Estimates, from a fitted model

# ML-estimated bandgap [eV]; ML-estimated atomic volume Ω [Å³/atom]; ML-estimated melting temperature T_m [K]; ML-estimated linear thermal expansion coefficient [10⁻⁶/K]; ML-estimated bulk modulus [gigapascals]
Al<sub>0.05</sub>Ga<sub>0.95</sub>As = 1.48 22.7 1398 6.2 74
Ba<sub>4</sub>As<sub>3</sub>S<sub>10</sub> = 2.41 27.0 1180 16.1 31.7
HoSeI = 2.90 34.0 1641 16.0 23.8
Al3AsS2.95O0.05 = 2.86 21.3 1520 8.3 52
Nd<sub>0.995</sub>Eu<sub>0.005</sub>AsO<sub>4</sub> = 5.35 13.04 1740 7.5 139
EuAg5SnSb3S10 = 1.32 22.4 979 15.5 44.6
Tl<sub>4</sub>V<sub>2</sub>S<sub>11</sub> = 1.52 24.8 831 20.5 23.9
CuGd<sub>2</sub>Te<sub>2</sub>Se<sub>2</sub>O<sub>14</sub> = 3.13 14.10 1228 10.9 65
barium nickel bismuth oxide (BaNiBi2O5) = 2.01 15.65 1460 13.6 65
SnPb<sub>0.95</sub>Zn<sub>0.05</sub>S<sub>3</sub> = 1.14 23.5 1029 12.5 38.0
Cs<sub>1.2</sub>K<sub>0.8</sub>MgSn<sub>3</sub>Se<sub>8</sub> = 1.97 32.0 938 19.5 17.4
PbCs<sub>4</sub>Er<sub>2</sub>Na<sub>2</sub>I<sub>14</sub> = 2.91 44.9 877 35.0 12.3
TmLaSe<sub>3</sub> = 1.53 26.4 1818 12.5 67
Nd<sub>2</sub>CaSi<sub>2</sub>O<sub>8</sub> (Cm) = 6.39 12.87 1919 9.3 126
YbI<sub>2</sub> = 2.86 41.5 1082 25.9 17.0
La4Be2Sn2GeO14 = 4.63 13.00 2044 8.5 145